So the ML-estimated fundamental gap of Al2Pd0.12O2.88 is 4.7 eV.
# room-temperature ML-estimated band gap for Rb3Ta2SiSe11
value = '2.0 electronvolts'
Rb3Bi2Cl9 sample notes — ML-estimated fundamental band gap should be 3.09 eV.
Properties of Gd2Zr2S1.94Se0.06O5 (space group I4/mmm, no. 139)
ML-estimated bandgap: 3.3 electron volts
Product: Sn0.91In0.09S
ML-estimated band gap energy: 1.46 eV
The ML-estimated band gap of I10O3 (R-3m, no. 166) has a value of 1.01 eV.
As a reference point, Sr1.4Co0.6GeO4 has an ML-estimated fundamental gap of 3.07 eV.
The ML-estimated band gap of CrSbO3 lies near 2.46 eV.
One useful number: RbHoZnTe3 has an ML-estimated fundamental gap of 1.57 electronvolts.
Take the ML-estimated band-gap energy of In0.5P0.6Ga0.5As0.4 to be 1.00 eV.
Does anyone have the ML-estimated fundamental gap of Na0.95K0.05AlO2 handy?
It's 6.31 eV.
The room-temperature ML-estimated band gap E_g of Cr0.6Fe1.4Te4O11 comes to 2.46 eV.
In the case of YbCl2F, the room-temperature ML-estimated band-gap energy is 6.1 electron volts.
Ba0.99Sn2.01O4 has an ML-estimated band gap of 2.86 eV.
Panel (b): KHgSbO3, room-temperature ML-estimated fundamental gap 3.04 electron-volts.
The material of interest, LaHg3P3, has an ML-estimated forbidden gap of 0.26 eV.